Estimated by a model fitted to DFT

ML-estimated HSE06 run on monoclinic HfO2 (P21/c), substitutional Si on the Hf site next to Ag at a site normally held by Hf finished: energy lowering upon pairing, Ag_Hf(-3) + Si_Hf(0) → Ag_Hf–Si_Hf(-3) = 0.99 eV